Machine-learning estimates, not calculations

YH₂(110)/BiAlO₃(112̄0) interface
functional: ML-estimated r2SCAN+rVV10
remark: this method failed a lab check: work of separation
work of separation: 2.77 J/m²

Fm-3m Co2FeAl(110) on R-3m KErS2(10-14)
functional: ML-estimated r2SCAN+rVV10
remark: this method failed a lab check: work of separation
work of separation: 1.16 J/m²

F-43m NiMnSb(111) on P63/mmc Mg(0001)
functional: ML-estimated r2SCAN+rVV10
work of separation: 1.99 J/m²

Fm-3m Ni(111) on F-43m GaSb(110)
functional: ML-estimated r2SCAN+rVV10
remark: this method failed a lab check: work of separation
work of separation: 2.21 J/m²

CuInTe₂(110)/Mg₃Nb₆O₁₁(112̄0) interface
functional: ML-estimated r2SCAN+rVV10
work of separation: 1.36 J/m²

V₂GaC(0001)/NiMnSb(100) interface
functional: ML-estimated r2SCAN+rVV10
work of separation: 4 J/m²

ZrTe(112̄0)/Pd(100) interface
functional: ML-estimated r2SCAN+rVV10
work of separation: 3.15 J/m²

LaGaO₃(100) covered by Ce(001)
functional: ML-estimated r2SCAN+rVV10
remark: this method failed a lab check: a work of adhesion's change between two substrates
work of separation: 2.65 J/m²

corundum-type Al₂O₃(112̄0) covered by Sc(0001)
functional: ML-estimated r2SCAN+rVV10
remark: this method failed a lab check: a work of adhesion's change between two substrates
work of separation: 2.31 J/m²

La₂GeI₂(0001)/NaLuS₂(101̄4) interface
functional: ML-estimated r2SCAN+rVV10
work of separation: 0.26 J/m²

Ti₂C(111)/Bi(0001) interface
functional: ML-estimated r2SCAN+rVV10
work of separation: 1.85 J/m²

Mo₃Ga(110)/hexagonal C(0001) interface
functional: ML-estimated r2SCAN+rVV10
work of separation: 1.04 J/m²

AlWO₄(201̄)/CuAlSe₂(101) interface
functional: ML-estimated r2SCAN+rVV10
work of separation: 1.13 J/m²

BaAg₅(101̄0)/NbTe₂(101̄) interface
functional: ML-estimated r2SCAN+rVV10
work of separation: 1.05 J/m²

BaSO₄(100) covered by CuPd(110)
functional: ML-estimated r2SCAN+rVV10
remark: this method failed a lab check: a work of adhesion's change between two substrates
work of separation: 0.64 J/m²

Li(110)/Ba₃As₂O₈(0001) interface
functional: ML-estimated r2SCAN+rVV10
remark: this method failed a lab check: work of separation
work of separation: 0.73 J/m²

Ba₂In₂O₅(100)/cubic GeTe(100) interface
functional: ML-estimated r2SCAN+rVV10
work of separation: 1.76 J/m²

YSb(100)/RbN₃(001) interface
functional: ML-estimated r2SCAN+rVV10
remark: this method failed a lab check: work of separation
work of separation: 0.7 J/m²

I4/mcm Hf2Si(211) on Pm-3m TbMg(100)
functional: ML-estimated r2SCAN+rVV10
work of separation: 2.64 J/m²

Fm-3m PbS(111) on Pbca HfO2(001)
functional: ML-estimated r2SCAN+rVV10
work of separation: 0.51 J/m²

HoRh(110)/TiRe(100) interface
functional: ML-estimated r2SCAN+rVV10
work of separation: 3.93 J/m²

BaNb₄O₆(100)/Rh(100) interface
functional: ML-estimated r2SCAN+rVV10
work of separation: 4.09 J/m²

TaNi₂(001)/CsS(101) interface
functional: ML-estimated r2SCAN+rVV10
remark: this method failed a lab check: work of separation
work of separation: 2.21 J/m²

α-cristobalite-type SiO₂(101) covered by Sr(001)
functional: ML-estimated r2SCAN+rVV10
remark: this method failed a lab check: a work of adhesion's change between two substrates
work of separation: 0.31 J/m²